Machine-learning estimates, not calculations

Formula, Functional, Remark, Interfacial work of separation [J/m²]
LaZn(110) [Pm-3m]/Zr5Te4(100) [I4/m], ML-r²SCAN+rVV10, -, 1.13
CuScS2(11-20) [P3m1]/Nd2O3(0001) [P-3m1], ML-r²SCAN+rVV10, -, 1.13
P6/mmm TaB2(10-11) on I4/mmm Sr4P2O(101), ML-r²SCAN+rVV10, this method failed a lab check: work of separation, 1.26
Cr(110)/matlockite-structured BiOCl(001) interface, ML-r²SCAN+rVV10, this method failed a lab check: a work of adhesion's change between two substrates, 1.22
Cr(110)/rock salt-structured TiC(001) interface, ML-r²SCAN+rVV10, "this method has passed no lab check, and failed one on pairs that react", 3.48
PtP2(100) [Pa-3]/Ca3WO6(001) [P21/c], ML-r²SCAN+rVV10, -, 1.9
Pd(111) on NaCl(110) (rock salt structure), ML-r²SCAN+rVV10, this method failed a lab check: a work of adhesion's change between two substrates, 0.73
Pbcn V2C(010) on F-43m GaN(110), ML-r²SCAN+rVV10, this method failed a lab check: work of separation, 3.52
P63/mmc Mg(10-10) on F-43m SiC(111)B, ML-r²SCAN+rVV10, this method failed a lab check: work of separation, 2.88
Mo2C(010) [Pbcn]/VRh3(110) [Pm-3m], ML-r²SCAN+rVV10, -, 4.76
Co2B(101) [I4/mcm]/CeO2(111) [Fm-3m], ML-r²SCAN+rVV10, this method failed a lab check: work of separation, 1.87
Ti3SiC2(0001) [P63/mmc]/Ir(111) [Fm-3m], ML-r²SCAN+rVV10, -, 6.12
Zr5Ge3(10-10) [P63/mcm]/NbAu2(10-11) [P6/mmm], ML-r²SCAN+rVV10, -, 3.76
NiSb(10-11) [P63/mmc]/Cr5B3(001) [I4/mcm], ML-r²SCAN+rVV10, -, 3.81
Hf3Si2(111) [P4/mbm]/SrTiO3(100) [Pm-3m], ML-r²SCAN+rVV10, this method failed a lab check: work of separation, 2.28
Ag(001)/Si3N4(10−10) (α-silicon nitride type) interface, ML-r²SCAN+rVV10, this method failed its lab check, 1.27
V5Si3(101) [I4/mcm]/HoTl(111) [Pm-3m], ML-r²SCAN+rVV10, -, 2.95
Ni3Se2(10-11) [R32]/AgSbF6(100) [Ia-3], ML-r²SCAN+rVV10, this method failed a lab check: work of separation, 0.71
Rb2O(100) [Fm-3m]/Li2AgSb(110) [F-43m], ML-r²SCAN+rVV10, -, 0.31
WC(11-20) [P-6m2]/ZnSnSb2(110) [I-42d], ML-r²SCAN+rVV10, this method failed a lab check: work of separation, 2.04
TaB(010) [Cmcm]/Co2MnSn(100) [Fm-3m], ML-r²SCAN+rVV10, -, 5.32
Nb3Pt(111) [Pm-3n]/Ag2GeS3(100) [Cmc21], ML-r²SCAN+rVV10, this method failed a lab check: work of separation, 2.97
KO(110) [Cmce]/SrF2(110) [Fm-3m], ML-r²SCAN+rVV10, -, 0.51
ZrRu(100) [Pm-3m]/BPO4(100) [I-4], ML-r²SCAN+rVV10, this method failed a lab check: work of separation, 1.6
P4/mmm CoPt(100) on F-43m AgI(110), ML-r²SCAN+rVV10, this method failed a lab check: work of separation, 1.42
Be(0001) on TaN(110) (rock salt structure), ML-r²SCAN+rVV10, "this method has passed no lab check, and failed one on pairs that react", 3.25
B6P(10-11) [R-3m]/RbTmO2(10-14) [R-3m], ML-r²SCAN+rVV10, -, 1.38
FeSe2(010) [Pnnm]/GeO2(01-11) [P3121], ML-r²SCAN+rVV10, -, 1.18
PrCd(100) [Pm-3m]/LaCuO3(01-12) [R-3c], ML-r²SCAN+rVV10, -, 5.9
Pm-3m AuZn(100) on Pmc21 AlGaN2(010) [wurtzite (10-10)], ML-r²SCAN+rVV10, this method failed a lab check: work of separation, 2.36
In(101)/X2 oxyorthosilicate-structured Y2SiO5(001) interface, ML-r²SCAN+rVV10, this method failed a lab check: a work of adhesion's change between two substrates, 0.76
Pm-3m YZn(111) on Pm-3m SrTl(111), ML-r²SCAN+rVV10, -, 1.76